Estimates from a network trained on simulations (not simulated directly):

Q: What does ML-r2SCAN+U give for the (10-11) facet of rhombohedral lanthanum scandium titanium oxide (LaScTi6O12) (No. 155)?
A: The surface energy per unit area is 1.23 J m⁻².

Q: What does ML-DFT-r2SCAN give for a (101)-oriented tetragonal intermetallic Mg3ZrFe4 surface (No. 123)?
A: The surface energy per unit area is 1.29 J m⁻².

Q: What does ML-DFT-r2SCAN give for a (0001)-oriented hexagonal intermetallic CaLa8Ir4 surface (No. 187)?
A: The surface energy per unit area is 0.49 J m⁻².

Task: estimate the ML-DFT-r2SCAN result for the (310) surface of K2Pr6Si5S21 (P4/m).
Answer: surface energy per unit area 0.46 J m⁻²

Task: estimate the ML-DFT-r2SCAN result for the (20-21) surface of HfNiPd2 (P63/mmc).
Answer: surface energy per unit area 2.10 J m⁻²

Task: estimate the ML-r2SCAN+rVV10 result for a (103)-oriented triclinic As2CaS6Si surface (No. 2).
Answer: surface energy per unit area 0.29 J m⁻²

Task: estimate the ML-DFT-PBEsol result for the (111) facet of cubic lithium yttrium titanium germanide (Li3YTiGe6) (No. 216).
Answer: surface energy per unit area 0.80 J m⁻²

Q: What does ML-r2SCAN+rVV10 give for the (001) facet of monoclinic lanthanum manganese selenide (LaMnSe3) (No. 14)?
A: The surface energy per unit area is 0.65 J m⁻².